Estimated by a model fitted to DFT

Compound & Symmetry & Case & Theory & Result \\
\hline
wurtzite aluminum nitride & P6$_{3}$mc, hexagonal & As$_{N}$–V$_{Al}$ center & ML-hybrid DFT (HSE06) & E$_{b}$ for As$_{N}^{1+}$ + V$_{Al}^{0}$ → (As$_{N}$-V$_{Al}$)$^{1+}$ (positive = bound) 5.39 eV \\
zinc blende Si$_{0.5}$Ge$_{0.5}$ & - & Cu$_{Si}$–V$_{Si}$ center, ordered alloy & ML-estimated hybrid DFT (HSE06) & E$_{b}$ for Fermi energy at the conduction band edge (positive = bound) -0.21 eV \\
monoclinic hafnium oxide & P2$_{1}$/c, monoclinic & As$_{O}$–Lu$_{Hf}$ center & ML-estimated hybrid DFT (HSE06) & E$_{b}$ for As$_{O}^{3+}$ + Lu$_{Hf}^{1-}$ → (As$_{O}$-Lu$_{Hf}$)$^{2+}$ (positive = bound) 1.07 eV \\
wurtzite GaN & P63mc & C on N's site next to Hf on Ga's site & ML-hybrid DFT (HSE06) & E$_{b}$ for C$_{N}^{0}$ + Hf$_{Ga}^{1+}$ → (C$_{N}$-Hf$_{Ga}$)$^{1+}$ (positive = bound) 0.03 eV \\
zinc-blende CdTe & F-43m & Mg on Cd's site next to interstitial Li & surrogate hybrid DFT (HSE06) & E$_{b}$ for Fermi energy at the conduction band edge (positive = bound) 0.02 eV \\
zinc blende gallium antimonide & - & Ge$_{Ga}$–C$_{i}$ center & ML-estimated hybrid DFT (HSE06) & E$_{b}$ for Ge$_{Ga}^{1+}$ + C$_{i}^{0}$ → (Ge$_{Ga}$-C$_{i}$)$^{1+}$ (positive = bound) 0.3 eV \\
α-quartz SiO2 & P3221 & I on O's site next to Sn on Si's site & surrogate hybrid DFT (HSE06) & E$_{b}$ for I$_{O}^{2+}$ + Sn$_{Si}^{0}$ → (I$_{O}$-Sn$_{Si}$)$^{2+}$ (positive = bound) 0.88 eV \\
4H-silicon carbide & P6$_{3}$mc, hexagonal & Mg$_{Si}$–Na$_{i}$ center & ML-estimated hybrid DFT (HSE06) & E$_{b}$ for Fermi energy at the conduction band edge (positive = bound) 1.38 eV \\
rhombohedral lanthanum aluminate & - & Si$_{La}$–W$_{La}$ center & ML-estimated hybrid DFT (HSE06) & E$_{b}$ for Si$_{La}^{0}$ + W$_{La}^{0}$ → (Si$_{La}$-W$_{La}$)$^{0}$ (positive = bound) 0.96 eV \\
anatase titanium dioxide & I4$_{1}$/amd, tetragonal & Ga$_{Ti}$–N$_{O}$ center & surrogate hybrid DFT (HSE06) & E$_{b}$ for Ga$_{Ti}^{1-}$ + N$_{O}^{1-}$ → (Ga$_{Ti}$-N$_{O}$)$^{2-}$ (positive = bound) 0 eV \\
beta-silicon nitride & P6$_{3}$/m, hexagonal & Y$_{Si}$–Zn$_{Si}$ center & ML-estimated hybrid DFT (HSE06) & E$_{b}$ for Y$_{Si}^{1-}$ + Zn$_{Si}^{2-}$ → (Y$_{Si}$-Zn$_{Si}$)$^{3-}$ (positive = bound) -1.16 eV \\
diamond cubic Si & Fd-3m & interstitial F next to interstitial H & ML-hybrid DFT (HSE06) & E$_{b}$ for F$_{i}^{1+}$ + H$_{i}^{1-}$ → (F$_{i}$-H$_{i}$)$^{0}$ (positive = bound) 1.57 eV \\
bixbyite In2O3 & Ia-3 & S on O's site next to Sr on In's site & ML-estimated hybrid DFT (HSE06) & E$_{b}$ for S$_{O}^{4+}$ + Sr$_{In}^{1-}$ → (S$_{O}$-Sr$_{In}$)$^{3+}$ (positive = bound) 2.14 eV \\
alpha-alumina & R$\bar{3}$c, rhombohedral & As$_{O}$–Sn$_{Al}$ center & ML-estimated hybrid DFT (HSE06) & E$_{b}$ for Fermi energy at the valence band edge (positive = bound) -1.86 eV \\
β-gallium oxide & C2/m, monoclinic & Ca$_{Ga}$–Be$_{i}$ center & surrogate hybrid DFT (HSE06) & E$_{b}$ for Fermi energy at mid-gap (positive = bound) 1.13 eV \\
tetragonal strontium titanate & - & N$_{O}$–Na$_{Sr}$ center & ML-predicted hybrid DFT (HSE06) & E$_{b}$ for N$_{O}^{5+}$ + Na$_{Sr}^{1-}$ → (N$_{O}$-Na$_{Sr}$)$^{4+}$ (positive = bound) 0.55 eV \\
wurtzite zinc oxide & - & Te$_{O}$–F$_{i}$ center & ML-predicted hybrid DFT (HSE06) & E$_{b}$ for Te$_{O}^{0}$ + F$_{i}^{1-}$ → (Te$_{O}$-F$_{i}$)$^{1-}$ (positive = bound) 0.4 eV \\
zinc blende indium phosphide & - & C$_{P}$–In$_{P}$ center & ML-hybrid DFT (HSE06) & E$_{b}$ for Fermi energy at the valence band edge (positive = bound) 1 eV \\
wurtzite beryllium oxide & P6$_{3}$mc, hexagonal & Li$_{Be}$–V$_{O}$ center & surrogate hybrid DFT (HSE06) & E$_{b}$ for Fermi energy at the valence band edge (positive = bound) 1.41 eV \\
molybdenite (molybdenum disulfide) & P6$_{3}$/mmc, hexagonal & Zn$_{Mo}$–O$_{i}$ center & surrogate hybrid DFT (HSE06) & E$_{b}$ for Zn$_{Mo}^{3-}$ + O$_{i}^{0}$ → (Zn$_{Mo}$-O$_{i}$)$^{3-}$ (positive = bound) 0.01 eV \\
monoclinic ZrO2 & P21/c & interstitial H next to interstitial Li & estimated hybrid DFT (HSE06) & E$_{b}$ for neutral defects (positive = bound) 2.61 eV \\
diamond-cubic germanium & Fd$\bar{3}$m, cubic & N$_{Ge}$–Li$_{i}$ center & estimated hybrid DFT (HSE06) & E$_{b}$ for neutral defects (positive = bound) 1.35 eV \\
2H-WSe2 & P63/mmc & Mo on W's site next to Re on W's site & ML-predicted hybrid DFT (HSE06) & E$_{b}$ for neutral defects (positive = bound) -0.12 eV \\
ordered Hf$_{0.5}$Zr$_{0.5}$O$_{2}$ & Pc, monoclinic & Ca$_{Hf}$–Sr$_{Zr}$ center, ordered alloy & ML-predicted hybrid DFT (HSE06) & E$_{b}$ for Ca$_{Hf}^{0}$ + Sr$_{Zr}^{1+}$ → (Ca$_{Hf}$-Sr$_{Zr}$)$^{1+}$ (positive = bound) 0.9 eV \\
BN & F-43m & Mg on B's site next to Sn on B's site & ML-hybrid DFT (HSE06) & E$_{b}$ for Mg$_{B}^{0}$ + Sn$_{B}^{1+}$ → (Mg$_{B}$-Sn$_{B}$)$^{1+}$ (positive = bound) 0.49 eV \\
cubic yttrium oxide & Ia$\bar{3}$, cubic & Hf$_{Y}$–N$_{i}$ center & ML-predicted hybrid DFT (HSE06) & E$_{b}$ for Hf$_{Y}^{1+}$ + N$_{i}^{3+}$ → (Hf$_{Y}$-N$_{i}$)$^{4+}$ (positive = bound) -0.3 eV \\
A-type lanthanum oxide & - & Be$_{La}$–Cd$_{La}$ center & surrogate hybrid DFT (HSE06) & E$_{b}$ for neutral defects (positive = bound) 0.86 eV \\